Estimates for ideal, clean interfaces

Crystal  Method  Work of separation [J/m²]
R-3c GaBO3(10-11)/Fm-3m SrF2(110) stack  ML-predicted r²SCAN+rVV10  0.64